Surrogate-model predictions

orthorhombic Zr3AlN(001) on cubic YPt3(111) by estimated r²SCAN+rVV10 => work of separation 3.73 J m⁻²
trigonal Ta2C(0001) on trigonal CaI2(0001) by estimated r²SCAN+rVV10 (remark: this method failed a lab check: work of separation) => work of separation 0.39 J m⁻²
Al3Sc(111) in contact with HfN(001) by estimated r²SCAN+rVV10 (remark: this method has passed no lab check, and failed one on pairs that react) => work of separation 2.09 J m⁻²
bcc V(100) on cubic CdTe(111)B by estimated r²SCAN+rVV10 (remark: this method failed a lab check: work of separation) => work of separation 2.21 J m⁻²
Sr(111) on TiC(001) (rock salt structure) by estimated r²SCAN+rVV10 (remark: this method has passed no lab check, and failed one on pairs that react) => work of separation 1.4 J m⁻²
rhombohedral LaCuO3(10-14) on double perovskite Ca3WO6(010) by estimated r²SCAN+rVV10 (remark: this method failed a lab check: work of separation) => work of separation 2.37 J m⁻²
hexagonal Pd2Ge(11-21) on rutile IrO2(100) by estimated r²SCAN+rVV10 => work of separation 1.96 J m⁻²
fluorite CaF2(111) on rhombohedral CdCl2(0001) by estimated r²SCAN+rVV10 => work of separation 0.28 J m⁻²